| Compound | Symmetry | Functional | R2SCAN gap without the coupling [eV] |
|---|---|---|---|
| Zn₃Ca₃HfS₈ | R3̄m | ML-DFT (r2SCAN) | 1.82 |